{"formula": "Tc4Os4CN", "sg": "R-3m", "xc": "ML-HSE06", "predicted band gap [eV]": 0.00}
{"formula": "HgCd2Te3", "sg": "Cc, #9", "xc": "ML-evGW0", "predicted band gap [eV]": 1.11}
{"formula": "Mg3ZnSe4", "sg": "P-43m, #215", "xc": "ML-DD-RSH-CAM with spin-orbit coupling", "predicted band gap [eV]": 3.98}
{"formula": "BaPbNiTiO6", "sg": "P4mm, #99", "xc": "ML-DD-RSH-CAM with spin-orbit coupling", "predicted band gap [eV]": 2.81}